Q: What does ML-r²SCAN+rVV10 give for rhombohedral Mg3Ho4O9 (R3, #146)?
A: The heat of formation is -3.5 eV/atom.

Q: What does ML-DFT (r2SCAN) give for cubic Mg2ScRuO6 (Fm-3m, #225) (at 300 kelvin)?
A: The monoisotopic lattice thermal conductivity is 6 W/(m K).

Task: estimate the ML-DFT (r2SCAN) result for the (201) facet of orthorhombic Ca3TbZn2SnGe3Au4 (Cmm2, #35).
Answer: work function 3.9 eV

Task: estimate the ML-r²SCAN+rVV10 result for 1L PtS2 on a ZrSiS electrode.
Answer: rigid work of separation 0.3 J/m^2

Q: What does ML-DFT (r2SCAN) give for a single Cu ↔ Zr site swap in monoclinic Zr2CuGe (P21/m, #11) (charge: 0)?
A: The energy cost of swapping two nearby atoms is 2.7 eV.

Q: What does ML-hybrid DFT (HSE06) give for rhombohedral Rb2AgUCl6 (R3, #146)?
A: The predicted electronic band gap is 2.8 eV.

Q: What does ML-DFT (r2SCAN) give for a single Ag ↔ Zr site swap in hexagonal ZrAg2 (P6/mmm, #191) (charge: 0)?
A: The energy cost of swapping two nearby atoms is 1.4 eV.

Task: estimate the ML-r²SCAN+rVV10 result for SnF4(001) with a PtAs2(110) overlayer (remark: this method failed a lab check).
Answer: ideal work of separation 0.3 J/m^2

Task: estimate the ML-hybrid DFT (HSE06) result for tetragonal Cs2Li4Te2S (I4/mmm, #139).
Answer: heat of formation -1.2 eV/atom

Q: What does ML-r²SCAN+rVV10 and PBEsol+U give for orthorhombic BiMnSe2Br (Pnma, #62)?
A: The ε∞ is 10.

Task: estimate the ML-DFT (r2SCAN) result for a solid solution of technetium in tungsten at a temperature of 600 K.
Answer: free energy change per solute atom on segregation from the bulk to grain boundaries -0.6 eV

Task: estimate the ML-hybrid DFT (HSE06) result for the (010) facet of monoclinic SAuO4F (C2/m, #12) (from the bulk band edges).
Answer: ionisation energy 9.7 eV